Machine-learning estimates, not calculations

Pnma Sb2Se3(100) on I41/amd TiO2(112) / estimated r2SCAN+rVV10 / work of interfacial separation 0.26 J m⁻²
Pd(111)/YB2(10−11) (aluminium diboride type) interface / estimated r2SCAN+rVV10 (remark: this method has passed no lab check, and failed one on pairs that react) / work of separation (WoS) 3.9 J m⁻²
I4/mmm Y2BiO2(103) on Pm-3n Nb3Au(100) / estimated r2SCAN+rVV10 / work of interfacial separation 2.05 J m⁻²
Fm-3m Ir(100) on Ibam Ti6Ge5(010) / estimated r2SCAN+rVV10 / work of interfacial separation 5.17 J m⁻²
P6/mmm SrPd5(10-10) on top of Cmcm SnSe(010) / estimated r2SCAN+rVV10 (remark: this method failed a lab check: work of separation) / work of interfacial separation 1.82 J m⁻²
I-4 ZnIn2Se4(100) on top of Pbcm CaNb2O4(100) / estimated r2SCAN+rVV10 / work of interfacial separation 1.26 J m⁻²
Im-3m Li(110) on top of Fm-3m ThO2(111) / estimated r2SCAN+rVV10 (remark: this method failed a lab check: work of separation) / work of interfacial separation 0.72 J m⁻²
P4/mmm SrNb4O6(001) on top of Im-3m Cs(100) / estimated r2SCAN+rVV10 / work of interfacial separation 1.15 J m⁻²